# A fitted model's guesses for materials that may not exist

Formula, Symmetry, System, Theory, Result
Br2Cl2CsMgNa, Pmc21, -, ML-r2SCAN meta-GGA, mean κ_lat at 300 K with no phonon–isotope scattering (r2SCAN phonon BTE) 0.58 W/(m K)
Ba3O7Sn2, Cmc21, -, ML-r2SCAN meta-GGA, mean κ_lat at 300 K with no phonon–isotope scattering (r2SCAN phonon BTE) 2.88 W/(m K)
ZnB4P4S, R3m, at 300 K, ML-r2SCAN meta-GGA, lattice thermal conductivity κ_pure of isotopically pure material 59 W/(m K)
CuNi2O4, C2/c, at 300 K, ML-r2SCAN+U, lattice thermal conductivity κ_pure of isotopically pure material 16.3 W/(m K)